Machine-learning estimates for possibly hypothetical materials (not first-principles results)

Calculations on bilayer Nb3ReSe8 with ML-r²SCAN+rVV10 (remark: this method failed a lab check) yield a work of separation of 0.361 J/m². With ML-r²SCAN+rVV10, we obtain for bilayer Zr5As2Se4 (remark: this method failed a lab check) a work of separation of 0.382 J/m².